F-43m InSb(111)A on P63/mmc MoTe2(0001) | ML-r2SCAN+rVV10 with HSE06 band edges | ΔE_v (InSb relative to MoTe2): 0.9 eV
hexagonal MoS2(0001)/tetragonal BaTiO3(110) interface, coincidence cell 2 | ML-r2SCAN+rVV10 with HSE06 band edges | ΔE_v (MoS2 relative to BaTiO3): 1.4 eV
KF(100)/zinc-blende MgS(110) interface | ML-r2SCAN+rVV10 with HSE06 band edges | ΔE_v (KF relative to MgS): -3.2 eV
ScNiBi(110)/BaSnF6(11-20) interface | ML-r2SCAN+rVV10 with HSE06 band edges | ΔE_v (ScNiBi relative to BaSnF6): 7.0 eV
BaTe(100)/KInS2(110) (I4/mcm) interface | ML-r2SCAN+rVV10 with HSE06 band edges | ΔE_v (BaTe relative to KInS2): 0.9 eV
P63/mmc GaS(0001) on F-43m InP(111)A, fit 2 | ML-r2SCAN+rVV10 with HSE06 band edges | ΔE_v (GaS relative to InP): -1.5 eV
cubic ZnS(110)/Si(100) interface | ML-r2SCAN+rVV10 with HSE06 band edges | ΔE_v (ZnS relative to Si): -1.6 eV
LiI(100)/NaI(110) interface, coincidence cell 2 | ML-r2SCAN+rVV10 with HSE06 band edges | ΔE_v (LiI relative to NaI): 0.2 eV
cubic GaN(110)/Sr2TiO4(001) interface | ML-r2SCAN+rVV10 with HSE06 band edges | ΔE_v (GaN relative to Sr2TiO4): 1.6 eV
P42/mnm MgF2(110) on R-3m Cs2O(0001) | ML-r2SCAN+rVV10 with HSE06 band edges | ΔE_v (MgF2 relative to Cs2O): -7.2 eV
BaZrO3(110)/6H SiC(10-10) interface | ML-r2SCAN+rVV10 with HSE06 band edges | ΔE_v (BaZrO3 relative to SiC): -2.3 eV
ZnSiAs2(101)/NaHoS2(0001) interface | ML-r2SCAN+rVV10 with HSE06 band edges (remark: 4f levels left out) | ΔE_v (ZnSiAs2 relative to NaHoS2): 0.4 eV
rhombohedral Al2O3(0001)/As2Se3(010) interface | ML-r2SCAN+rVV10 with HSE06 band edges | ΔE_v (Al2O3 relative to As2Se3): -1.5 eV
BaZrO3(100)/ZrOS(100) interface, coincidence cell 2 | ML-r2SCAN+rVV10 with HSE06 band edges | ΔE_v (BaZrO3 relative to ZrOS): -1.5 eV
P6/mmm Li3N(10-10) on I-42d SiO2(100) | ML-r2SCAN+rVV10 with HSE06 band edges | ΔE_v (Li3N relative to SiO2): 4.8 eV
F-43m HoAuSn(110) on F-43m CdTe(110) | ML-r2SCAN+rVV10 with HSE06 band edges (remark: 4f levels left out) | ΔE_v (HoAuSn relative to CdTe): 1.5 eV